Estimated by a model fitted to DFT

baddeleyite-type HfO2, N_O substitutional defect in the first coordination shell of Fe at a site normally held by Hf by surrogate HSE06 (remark: shallow levels aren't counted) -> transition level above valence band (+1/-1) 2.25 eV